Surrogate-model predictions

| formula | functional | remark | result |
|---|---|---|---|
| NiSi (001) (Pnma)/NbB (001) (Cmcm) stack | surrogate r2SCAN+rVV10 | - | work per unit area to separate the interface into two free surfaces 3.99 J/m² |
| TiIr₃ (100) (Pm3̄m)/CdCl₂ (0001) (R3̄m) stack | surrogate r2SCAN+rVV10 | this method failed a lab check: work of separation | work per unit area to separate the interface into two free surfaces 1.06 J/m² |
| RuO₂ (101) (P4₂/mnm)/LiGa (111) (Fd3̄m) stack | surrogate r2SCAN+rVV10 | - | work per unit area to separate the interface into two free surfaces 2.04 J/m² |
| BaPd (010) (Cmcm)/Cr₃Si (100) (Pm3̄n) stack | surrogate r2SCAN+rVV10 | - | work per unit area to separate the interface into two free surfaces 2.06 J/m² |
| TlBr (110) (Pm3̄m)/ZnCr₂O₄ (100) (Fd3̄m) stack | surrogate r2SCAN+rVV10 | - | work per unit area to separate the interface into two free surfaces 0.99 J/m² |
| Mo (100) (Im3̄m)/ZrSi (010) (Cmcm) stack | surrogate r2SCAN+rVV10 | - | work per unit area to separate the interface into two free surfaces 4.22 J/m² |
| Na (110)/OsO₂ (101) (rutile structure) | surrogate r2SCAN+rVV10 | this method has passed no lab check, and failed one on pairs that react | reversible work per unit area to separate the interface into two free surfaces 1.68 J/m² |
| Ru (101̄1) (P6₃/mmc)/ZrN (100) (Fm3̄m) stack | surrogate r2SCAN+rVV10 | - | work per unit area to separate the interface into two free surfaces 3.25 J/m² |
| HfTe₂ (0001) (P3̄m1)/YNi₂ (111) (Fd3̄m) stack | surrogate r2SCAN+rVV10 | - | work per unit area to separate the interface into two free surfaces 1.71 J/m² |
| Ni₃Sn₄ (100) (C2/m)/HfZrO₄ (101) (P1̄) [baddeleyite (-101)] stack | surrogate r2SCAN+rVV10 | this method failed a lab check: work of separation | work per unit area to separate the interface into two free surfaces 1.27 J/m² |
| Pd₃Te₂ (010) (Cmcm)/Y₂S₃ (101̄) (P2₁/m) stack | surrogate r2SCAN+rVV10 | this method failed a lab check: work of separation | work per unit area to separate the interface into two free surfaces 0.91 J/m² |
| ZrC (100) (Fm3̄m)/In (101) (I4/mmm) stack | surrogate r2SCAN+rVV10 | - | work per unit area to separate the interface into two free surfaces 1.53 J/m² |
| Zr₅Al₃C (0001) (P6₃/mcm)/MoS₂ (0001) (P6₃/mmc) stack | surrogate r2SCAN+rVV10 | this method failed a lab check: work of separation | work per unit area to separate the interface into two free surfaces 1.38 J/m² |
| P4/mbm Hf3Ge2(110) on P6/mmm LaCu2(0001) | surrogate r2SCAN+rVV10 | - | work per unit area to separate the interface into two free surfaces 3.53 J/m² |
| YPd₃ (111) (Pm3̄m)/WN (101̄0) (P6̄m2) stack | surrogate r2SCAN+rVV10 | - | work per unit area to separate the interface into two free surfaces 2.03 J/m² |
| Co₂MnSi (110) (Fm3̄m)/CaSnO₃ (010) (Pnma) stack | surrogate r2SCAN+rVV10 | this method failed a lab check: work of separation | work per unit area to separate the interface into two free surfaces 1.96 J/m² |